Within ML-r²SCAN, La5Bi8I4Cl3O16 (P4/mmm) is found to have a single-crystal elastic constant C12 of 59 GPa.

Sr2Y8CdGa3Ag2 (R3m) was studied in ML-r²SCAN, where its single-crystal elastic constant C12 equals 33 GPa.

V4W5 (P-3m1) was studied in ML-r²SCAN, where its single-crystal elastic constant C12 equals 203 GPa.

Within ML-r²SCAN, ScNi6Ge4 (P-6m2) is found to have a single-crystal elastic constant C12 of 136 GPa.

Y6GaN2S3 (C2/m) was studied in ML-r²SCAN, where its single-crystal elastic constant C12 equals 48 GPa.

Within ML-r²SCAN, Sr2AgUS5 (Cmc21) is found to have a single-crystal elastic constant C12 of 30 GPa.

Within ML-r²SCAN, Ca6In2N (Fm-3m) is found to have a single-crystal elastic constant C12 of 28 GPa.

Within ML-r2SCAN+rVV10, Ba6AuSb2 (P-62m) is found to have a single-crystal elastic constant C12 of 18 GPa.

ScRhIrSn (F-43m) was studied in ML-r²SCAN, where its single-crystal elastic constant C12 equals 168 GPa.

Ca8Ga2Cu6Pb (Pmm2) was studied in ML-r²SCAN, where its single-crystal elastic constant C12 equals 28 GPa.

Within ML-r2SCAN+rVV10, C8H4ClIr2STl (P21/c) is found to have a single-crystal elastic constant C12 of 17 GPa.

Within ML-r²SCAN, GaGe3C3N (Pm) is found to have a single-crystal elastic constant C12 of 78 GPa.

YMgSiSn (F-43m) was studied in ML-r²SCAN, where its single-crystal elastic constant C12 equals 54 GPa.

ScNbPdAg (F-43m) was studied in ML-r²SCAN, where its single-crystal elastic constant C12 equals 121 GPa.

Sr10GaSn4Ir4Au2 (I-4) was studied in ML-r²SCAN, where its single-crystal elastic constant C12 equals 31 GPa.

niobium dioxyfluoride (P42/m) was studied in ML-r²SCAN, where its single-crystal elastic constant C12 equals 12 GPa.

C2H6O6Zn (P21/c) was studied in ML-r2SCAN+rVV10, where its single-crystal elastic constant C12 equals 22 GPa.

KErW2Se8 (R3) was studied in ML-r²SCAN, where its single-crystal elastic constant C12 equals 13 GPa.

Within ML-r²SCAN, MgNp2Be2Si4 (Pm) is found to have a single-crystal elastic constant C12 of 37 GPa.

Within ML-r²SCAN, CoAu3Ni4 (P4/mmm) is found to have a single-crystal elastic constant C12 of 118 GPa.

Within ML-r²SCAN, Y2Rh3PtGa2 (P3m1) is found to have a single-crystal elastic constant C12 of 114 GPa.

Within ML-r2SCAN+U, ScMnVNiW3O13 (P-1) is found to have a single-crystal elastic constant C12 of 136 GPa.

Within ML-r²SCAN, PSn2 (C2/m) is found to have a single-crystal elastic constant C12 of 30 GPa.

Within ML-r2SCAN+U, SrCu3Cr4O12 (Im-3) is found to have a single-crystal elastic constant C12 of 139 GPa.